ML estimates for possibly hypothetical materials (not first-principles results):

Mg2ZnIr5B2 in P4/mbm, (100) surface by ML-RPBE => C adsorption energy (RPBE) 1.25 eV
Li2Mg2SiTe in R-3m, No. 166, (01-15) surface by ML-BEEF-vdW, on RPBE's structures => energy of adsorption Ead of hydrogen at the BEEF-vdW level 0.29 eV
Be4InBPNO12 in R3m, No. 160, (11-20) surface by an ML model of the study of adsorption in HSE06 (starting from r²SCAN's structures) => ΔE_H* (HSE06) -0.62 eV
La2Pt8Sb in Amm2, No. 38, (010) surface by an ML model of the study of adsorption in HSE06 (starting from r²SCAN's structures) => ΔE_S* (HSE06) -2.23 eV
ordered Zr1.5Ti0.5Ga in Cmmm, No. 65, (061) surface by ML-DFT (r2SCAN) => DFT-r2SCAN adsorption energy of atomic fluorine -2.94 eV
Lu5Fe4Hg in P4/mmm, No. 123, (110) surface by ML-RPBE => N adsorption energy (RPBE) -1.93 eV
Ta2IrAl3 in Pm, No. 6, (102) surface by ML-DFT (r2SCAN) => DFT-r2SCAN adsorption energy of atomic oxygen -2.55 eV
YCu3Zn2 in Cmmm, No. 65, (001) surface by an ML model of the study of adsorption in HSE06 (starting from r²SCAN+rVV10's structures) => HSE06 adsorption energy of CO -1.43 eV